# Values estimated by a neural network for materials that may not exist

[ML-r²SCAN] rhombohedral O3 P2 [R-3], T = 300 K: phonon thermal conductivity of the isotopically pure crystal = 3.8 W m⁻¹ K⁻¹
[ML-r²SCAN] monoclinic Ba2 Ca1 O8 Sr1 V2 [C2/m]: mean κ_lat at 300 K with no phonon–isotope scattering (r2SCAN phonon BTE) = 1.59 W m⁻¹ K⁻¹
[ML-r²SCAN] triclinic Ba1 O7 P2 Zn1 [P-1], T = 300 K: phonon thermal conductivity of the isotopically pure crystal = 1.63 W m⁻¹ K⁻¹
[ML-r2SCAN+U] trigonal Cu1 F6 Ge1 [P-31c], T = 300 K: phonon thermal conductivity of the isotopically pure crystal = 4.1 W m⁻¹ K⁻¹
[ML-r²SCAN] monoclinic Ca10 Co5 Mn3 O10 S10 Zn2 [Cm], T = 300 K: phonon thermal conductivity of the isotopically pure crystal = 2.24 W m⁻¹ K⁻¹
[ML-r²SCAN] rhombohedral Al4 S8 Sn1 Zn1 [R3m], T = 300 K: phonon thermal conductivity of the isotopically pure crystal = 3.5 W m⁻¹ K⁻¹
[ML-r²SCAN] trigonal Ca1 Mg2 N2 [P-3m1], T = 300 K: phonon thermal conductivity of the isotopically pure crystal = 14.3 W m⁻¹ K⁻¹
[ML-r²SCAN] monoclinic Al1 O24 Sb4 Y9 [C2/m], T = 300 K: phonon thermal conductivity of the isotopically pure crystal = 3.7 W m⁻¹ K⁻¹
[ML-r²SCAN] monoclinic O9 Sr3 Y4 [C2/c]: mean κ_lat at 300 K with no phonon–isotope scattering (r2SCAN phonon BTE) = 4.1 W m⁻¹ K⁻¹
[ML-r²SCAN] tetragonal Br1 N1 U1 [P4/nmm], T = 300 K: phonon thermal conductivity of the isotopically pure crystal = 6.0 W m⁻¹ K⁻¹
[ML-r2SCAN+rVV10] SnP2O6F2 [P-3], at 300 K: phonon thermal conductivity of the isotopically pure crystal = 4.5 W m⁻¹ K⁻¹
[ML-r2SCAN+U] Cu2BaO4 [C2/c], at 300 K: phonon thermal conductivity of the isotopically pure crystal = 8.3 W m⁻¹ K⁻¹
[ML-r²SCAN] monoclinic Cu2 O5 Si2 [P2_1], T = 300 K: phonon thermal conductivity of the isotopically pure crystal = 2.54 W m⁻¹ K⁻¹
[ML-r²SCAN] CsIO4 [I41/a], at 300 K: phonon thermal conductivity of the isotopically pure crystal = 0.75 W m⁻¹ K⁻¹
[ML-r²SCAN] monoclinic Al1 S8 V3 Zr1 [Cm]: mean κ_lat at 300 K with no phonon–isotope scattering (r2SCAN phonon BTE) = 6.5 W m⁻¹ K⁻¹
[ML-r2SCAN+U] tetragonal Fe1 O6 Pd1 Sb1 [P4_2nm], T = 300 K: phonon thermal conductivity of the isotopically pure crystal = 25.5 W m⁻¹ K⁻¹
[ML-r²SCAN] orthorhombic Ac3 Au3 Sb4 [Pcca], T = 300 K: phonon thermal conductivity of the isotopically pure crystal = 1.12 W m⁻¹ K⁻¹
[ML-r2SCAN+U+rVV10] rhombohedral O6 Ra2 W1 Y1 [R-3m], T = 300 K: phonon thermal conductivity of the isotopically pure crystal = 2.66 W m⁻¹ K⁻¹
[ML-r²SCAN] rhombohedral Au7 Cu1 O24 Se8 [R3m]: mean κ_lat at 300 K with no phonon–isotope scattering (r2SCAN phonon BTE) = 0.96 W m⁻¹ K⁻¹
[ML-r²SCAN] MnCdSnO5 [P-1], temperature: 300: mean κ_lat at 300 K with no phonon–isotope scattering (r2SCAN phonon BTE) = 3.6 W m⁻¹ K⁻¹
[ML-r²SCAN] monoclinic Al1 Cs2 Pb4 Tl1 [Cc], temperature: 300: mean κ_lat at 300 K with no phonon–isotope scattering (r2SCAN phonon BTE) = 0.281 W m⁻¹ K⁻¹
[ML-r2SCAN+rVV10] B3 AlSb, temperature: 300: mean κ_lat at 300 K with no phonon–isotope scattering (r2SCAN phonon BTE) = 62 W m⁻¹ K⁻¹
[ML-r²SCAN] monoclinic Ba2 Ni1 O3 [C2/c], T = 300 K: phonon thermal conductivity of the isotopically pure crystal = 1.99 W m⁻¹ K⁻¹
[ML-r²SCAN] tetragonal S4 Se1 Zn5 [I-4m2], T = 300 K: phonon thermal conductivity of the isotopically pure crystal = 19.8 W m⁻¹ K⁻¹
[ML-r2SCAN+U] Ca2InNbO6 [P21/c], at 300 K: phonon thermal conductivity of the isotopically pure crystal = 4.5 W m⁻¹ K⁻¹
[ML-r²SCAN] hexagonal O2 Re4 S15 Se3 W6 [P-6m2]: mean κ_lat at 300 K with no phonon–isotope scattering (r2SCAN phonon BTE) = 56 W m⁻¹ K⁻¹
[ML-r²SCAN] trigonal O6 Pb1 Ra1 Te1 [P312], temperature: 300: mean κ_lat at 300 K with no phonon–isotope scattering (r2SCAN phonon BTE) = 3.9 W m⁻¹ K⁻¹
[ML-r2SCAN+rVV10] orthorhombic Al2 In1 P3 [Cmc2_1], temperature: 300: mean κ_lat at 300 K with no phonon–isotope scattering (r2SCAN phonon BTE) = 28.7 W m⁻¹ K⁻¹
[ML-r²SCAN] tetragonal Al1 In2 P3 [I-4m2], T = 300 K: phonon thermal conductivity of the isotopically pure crystal = 35 W m⁻¹ K⁻¹
[ML-r²SCAN] rhombohedral Be3 S6 Ti1 [R3], T = 300 K: phonon thermal conductivity of the isotopically pure crystal = 8.2 W m⁻¹ K⁻¹
[ML-r²SCAN] monoclinic Al3 Ge1 N5 Zn1 [Cm], T = 300 K: phonon thermal conductivity of the isotopically pure crystal = 75 W m⁻¹ K⁻¹
[ML-r²SCAN] triclinic Mg4 O18 Si7 [P-1], T = 300 K: phonon thermal conductivity of the isotopically pure crystal = 2.44 W m⁻¹ K⁻¹